Surrogate-model predictions

Q: What does estimated r2SCAN+rVV10 give for Pt(100) [Fm-3m] on top of YSi2(10-10) [P6/mmm]?
A: The work of separation is 5.6 J/m2.

Task: estimate the estimated r2SCAN+rVV10 result for BN(110) [F-43m] on top of SrS(100) [Fm-3m].
Answer: work of separation 0.51 J/m2